bilayer NbTe₂I₂ (space group 12); ML-r2SCAN+rVV10 (remark: this method failed a lab check); interfacial work of separation: 0.238 J m⁻²
bilayer SnAsHO3; ML-r2SCAN+rVV10 (remark: this method failed a lab check); interfacial work of separation: 0.329 J m⁻²
bilayer BiBr3; ML-r2SCAN+rVV10 (remark: this method failed a lab check); interfacial work of separation: 0.179 J m⁻²
2L 1T-Nb₂CS₂; ML-r2SCAN+rVV10 (remark: this method failed a lab check); interfacial work of separation: 0.393 J m⁻²
two-layer GaSnSe slab; ML-r2SCAN+rVV10 (remark: this method failed a lab check); interfacial work of separation: 0.258 J m⁻²
two-layer TlSiTe₃ slab; ML-r2SCAN+rVV10 (remark: this method failed a lab check); interfacial work of separation: 0.307 J m⁻²
two-layer AlO(OH) slab; ML-r2SCAN+rVV10 (remark: this method failed a lab check); interfacial work of separation: 0.931 J m⁻²
bilayer AgBiAs2Se6; ML-r2SCAN+rVV10 (remark: this method failed a lab check); interfacial work of separation: 0.292 J m⁻²
two-layer Cd(OH)₂ slab; ML-r2SCAN+rVV10 (remark: this method failed a lab check); interfacial work of separation: 0.549 J m⁻²
two-layer YO(OH) slab; ML-r2SCAN+rVV10 (remark: this method failed a lab check); interfacial work of separation: 0.671 J m⁻²
bilayer MgCl₂ (space group 164); ML-r2SCAN+rVV10 (remark: this method failed a lab check); interfacial work of separation: 0.168 J m⁻²
two-layer CrAsS₄ slab; ML-r2SCAN+rVV10 (remark: this method failed a lab check); interfacial work of separation: 0.263 J m⁻²